crystal	space group	method	result
MgRh6As4	P-6m2	ML-DFT-r2SCAN	magnetization M 0.001 μB/atom
Mg(10-10) grown on Pt3Si(11-1)	-	ML-r2SCAN+rVV10	work function of Mg minus that of Pt3Si -1.69 eV
CPdRuY2	P4/mmm	ML-DFT-r2SCAN	imaginary dielectric function ε_2 (interband only) at 5 eV 6.60
LaBr3(10-11)/tetragonal PbTiO3(100)	-	ML-r2SCAN+rVV10 with HSE06 band edges	CBM of LaBr3 relative to PbTiO3 1.13 eV
Al6CdGa4Ni3Sc4	Cm	ML-DFT-r2SCAN	DOS at the Fermi level 0.299 per eV per atom
copper diselenide	P4_2mc	ML-r2SCAN+rVV10	r.m.s. Fermi speed 4.73 ×10⁵ m/s
Ba2LaMnO5	Cmc2_1	ML-r2SCAN+rVV10	energy separation to the next valence band of the same spin 0.002 eV
Al12Cu16Sc3Si3Zn12	R-3m	ML-DFT-r2SCAN	transverse sound velocity 3.25 km/s